Machine-learning estimates, not calculations

{"formula": "film of TaP (101) on BaH2 (001)", "xc": "ML-r2SCAN+rVV10", "remark": "this method failed a lab check: work of separation", "W_sep [J m-2]": 1.03}